Learned estimates of DFT results for known or invented materials.

* tetragonal La2Ag3CuSc4 intermetallic [P-4m2]: ML-r²SCAN plasma frequency 2.79 eV
* La10ZrNbIn4Si4 [R-3m]: ML-r²SCAN plasma frequency 1.80 eV
* ZrScAs2Ir [Amm2]: ML-r²SCAN plasma frequency 3.02 eV
* orthorhombic Pt3Cu2In intermetallic [Cmmm]: ML-r²SCAN plasma frequency 6.18 eV
* tetragonal YMg3Zn4 intermetallic [P4/mmm]: ML-r²SCAN plasma frequency 5.76 eV
* Pr3TmGa5Sn3Pd [R3]: ML-r²SCAN plasma frequency 2.96 eV
* tetragonal NbPd3Al2 intermetallic [P4/mmm]: ML-r²SCAN plasma frequency 5.81 eV
* tetragonal La2Pd3IrGa4 intermetallic [P-4m2]: ML-r²SCAN plasma frequency 4.05 eV
* tetragonal Ba2Mg3Ga2Ge2Pt [P-4m2]: ML-r²SCAN plasma frequency 3.91 eV
* orthorhombic Y5ScP6 (yttrium scandium phosphide) [Pca21]: ML-r²SCAN plasma frequency 1.41 eV
* CaLa3Ru [Pm-3m]: ML-r²SCAN plasma frequency 3.07 eV
* monoclinic Sr2Pt6GeBi [C2/m]: ML-r²SCAN plasma frequency 3.22 eV
* rhombohedral Nb6Au intermetallic [R-3]: ML-r²SCAN plasma frequency 4.41 eV
* orthorhombic CdMnInS4 (cadmium manganese indium sulfide) [Imma]: ML-r²SCAN plasma frequency 1.42 eV
* orthorhombic CoFe7Ga2Ti4Zr2 [Pbam]: ML-r²SCAN plasma frequency 2.58 eV
* orthorhombic BaRh2Co2 intermetallic [Fddd]: ML-r²SCAN plasma frequency 2.27 eV